compound	symmetry	functional	Abbe number
sodium chromium hydride Na3CrH8	P-4m2, No. 115	ML-r2SCAN shifted to the HSE06 gap	27.6
NaGd2Bi7O14	P3m1	ML-r2SCAN+rVV10 shifted to the HSE06 gap	16.8
cesium sodium thallium fluoride CsNaTlF5	C2/c, No. 15	ML-r2SCAN shifted to the HSE06 gap	48.6
magnesium niobium nitride Mg2NbN3	Cmc21, No. 36	ML-r2SCAN shifted to the HSE06 gap	19.8
F6FeH8N2Rb	Fm-3m, No. 225	ML-r2SCAN+U shifted to the HSE06 gap	58.1
B2BrCl	C2/c, No. 15	ML-r2SCAN+rVV10 shifted to the HSE06 gap	29.4
Cl6LiPbSb	P312, No. 149	ML-r2SCAN+rVV10 shifted to the HSE06 gap	15.6
sodium aluminum rhodium fluoride Na2AlRh2F11	P1, No. 1	ML-r2SCAN shifted to the HSE06 gap	29.7